Predictions of a model fitted to DFT (not calculations):

an ML model of the study of adsorption in HSE06 (starting from r²SCAN's structures) run on InSi6 (P-3m1, no. 164), (01-12)-oriented surface finished: hydrogen adsorption energy calculated with the HSE06 hybrid functional = -0.75 eV
ML-r²SCAN+rVV10 with HSE06 band edges run on P-62m TaN(11-20) on P4/nmm AgLaOS(001) (remark: this method failed a lab check) finished: n-type Schottky barrier = 2.24 eV